ML-r2SCAN+rVV10 with HSE06 band edges gives an orthorhombic SrBi2Ta2O9 (100)/cotunnite-type BaH2 (001) stack a valence band offset Ev(SrBi2Ta2O9) − Ev(BaH2) of -1.09 eV.

an ML model of the study of adsorption in HSE06 (starting from r2SCAN's structures) predicts that a (111) slab of ZrCrBi4 [Cm, monoclinic] has a H adsorption energy (HSE06) of -0.09 eV.

ML-DFT (r2SCAN) predicts that the crystalline OsMo–a-Al2O3 interface (remark: a learned potential made the glass; this method failed a lab check) has a gate electrode EWF of 4.57 eV.

ML-DFT (r2SCAN) predicts that Sr3Mg8Zr2Fe15Si12Ni12 [C2/m, monoclinic] has a modulus of elasticity in shear of 60 GPa.